Surrogate-model predictions

formula & theory & remark & work of interfacial separation [J m-2] \\
\hline
Fm-3m Cu(100) on Cmcm Pd3S(001) & ML-predicted r²SCAN+rVV10 & - & 2.98 \\
lead telluride (110) deposited on thulium oxysulfide (0001) & ML-predicted r²SCAN+rVV10 & - & 0.49 \\
potassium zinc fluoride (110) deposited on Rb2HgO2 (001) & ML-predicted r²SCAN+rVV10 & - & 0.27 \\
zinc (0001) deposited on neodymium oxide (0001) & ML-predicted r²SCAN+rVV10 & this method failed a lab check: work of separation & 0.67 \\
dicobalt silicide (001) deposited on tantalum (110) & ML-predicted r²SCAN+rVV10 & - & 4.77 \\
zirconium dihydride (101) deposited on Zr3O (11-23) & ML-predicted r²SCAN+rVV10 & - & 2.35 \\
ruthenium ditelluride (110) deposited on tetraindium tritelluride (010) & ML-predicted r²SCAN+rVV10 & - & 0.74 \\
niobium disilicide (0001) deposited on yttrium dihydride (111) & ML-predicted r²SCAN+rVV10 & - & 2.34 \\
gadolinium orthogallate (100) deposited on lanthanum chromite (100) & ML-predicted r²SCAN+rVV10 & - & 3.17 \\
tricalcium tungstate (001) deposited on Ba3P4 (010) & ML-predicted r²SCAN+rVV10 & - & 0.72 \\
thorium (100) deposited on pentamolybdenum trisilicide (101) & ML-predicted r²SCAN+rVV10 & - & 3.38 \\
hafnium diboride (10-11) deposited on scandium trialuminide (110) & ML-predicted r²SCAN+rVV10 & - & 3.01 \\
K2MgH4 (001) deposited on copper(I) sulfide (101) & ML-predicted r²SCAN+rVV10 & - & 0.63 \\
tantalum nitride (10-10) [P-6m2] deposited on TiGa3 (112) & ML-predicted r²SCAN+rVV10 & - & 1.69 \\
yttrium hexaboride (111) deposited on chromium aluminum carbide (0001) & ML-predicted r²SCAN+rVV10 & - & 4.72 \\
aluminum (110) deposited on PtIn2 (111) & ML-predicted r²SCAN+rVV10 & - & 1.84 \\
scandium monosilicide (010) deposited on calcium bromide (110) & ML-predicted r²SCAN+rVV10 & this method failed a lab check: work of separation & 0.45 \\
titanium dioxide (110) [P42/mnm] deposited on lithium niobite (0001) & ML-predicted r²SCAN+rVV10 & - & 1.12 \\
Pt2Si3 (0001) deposited on hafnium silicate (100) & ML-predicted r²SCAN+rVV10 & this method failed a lab check: work of separation & 1.19 \\
cadmium diphosphide (100) deposited on AlGaAs2 (100) [zincblende (110)] & ML-predicted r²SCAN+rVV10 & - & 1.05 \\
titanium carbide (100) deposited on ThIr5 (10-10) & ML-predicted r²SCAN+rVV10 & - & 3.22 \\
R-3m Sb2Te3(0001) on P-3m1 CaMg2Bi2(0001) & ML-predicted r²SCAN+rVV10 & - & 0.41 \\
nickel(II) sulfide (11-20) deposited on cubic zinc sulfide (110) & ML-predicted r²SCAN+rVV10 & this method failed a lab check: work of separation & 1.07 \\
barium peroxide (001) deposited on boron suboxide (01-12) & ML-predicted r²SCAN+rVV10 & - & 3.17 \\